Machine-learning estimates, not calculations

| compound | symmetry | system | method | migration barrier [eV] |
|---|---|---|---|---|
| monoclinic zirconia | P2_1/c | selenium–vacancy pair moving on the oxygen sublattice, -2 charge state | ML-HSE06 | 3.15 |
| rutile titanium dioxide | P4_2/mnm | yttrium hopping between interstitial positions, +3 charge state | estimated HSE06 | 1.41 |
| 4H-silicon carbide | P6_3mc | chromium hopping between interstitial positions, +3 charge state | ML-HSE06 | 3.12 |